Estimated by a model fitted to DFT

* bixbyite In2O3 [Ia-3], nearest-neighbour pair of one Nb atom in place of a host In atom and Zr on the In sublattice: surrogate HSE06 binding energy (attraction positive) for Nb_In(+2) + Zr_In(+1) → Nb_In–Zr_In(+3) -0.56 eV
* rutile TiO2, interstitial C atom with F on the O sublattice as its nearest neighbour: estimated HSE06 fixed-charge binding energy (q = +1) 0.18 eV
* wurtzite GaN, one Y atom in place of a host Ga atom next to Si occupying one Ga site: ML-HSE06 association energy for Si_Ga(+1) + Y_Ga(0) → Si_Ga–Y_Ga(+1) 0.14 eV
* diamond-cubic Ge [Fd-3m], interstitial F directly beside a single Te atom replacing Ge: estimated HSE06 pair binding energy at total charge +1 0.79 eV
* α-Al2O3, magnesium replacing an aluminum atom beside bromine on the oxygen site: ML-predicted HSE06 charge-conserving binding energy for Br_O(+1) + Mg_Al(0) → Br_O–Mg_Al(+1) 1.01 eV
* wurtzite ZnO [P63mc], S_O-Cr_i pair: ML-HSE06 binding energy (positive if they attract) (Fermi level at mid-gap) 0.11 eV
* α-quartz SiO2, Ga_O substitutional defect in the first coordination shell of Ge on the Si sublattice: ML-estimated HSE06 binding energy associated with Ga_O(0) + Ge_Si(0) → Ga_O–Ge_Si(0) 1.03 eV
* β-Ga2O3, nearest-neighbour pair of substitutional Mn on the Ga site and the Ti-on-Ga substitution: ML-estimated HSE06 fixed-charge binding energy for Mn_Ga(+2) + Ti_Ga(+1) → Mn_Ga–Ti_Ga(+3) -0.67 eV
* 4H-SiC, substitutional B on the Si sublattice beside Ag in place of one C atom: ML-HSE06 stabilization energy of the pair in Ag_C(0) + B_Si(-1) → Ag_C–B_Si(-1) 1.74 eV
* InGaZnO4 [P2/m], 1NN complex of substitutional Mg on the In site with Si on the In sublattice, an ordered alloy: ML-estimated HSE06 association energy for Mg_In(+1) + Si_In(+1) → Mg_In–Si_In(+2) 0.26 eV
* monoclinic HfO2 [P21/c], Al at a site normally held by Hf directly beside As on the O sublattice: surrogate HSE06 energy lowering upon pairing, Al_Hf(-1) + As_O(+7) → Al_Hf–As_O(+6) 3.83 eV
* Hf0.5Zr0.5O2 in hafnia's polar orthorhombic form, with Hf and Zr in alternate (001) planes, Ta_Hf-C_i complex: ML-predicted HSE06 energy lowering upon pairing, Ta_Hf(+1) + C_i(+4) → Ta_Hf–C_i(+5) -0.14 eV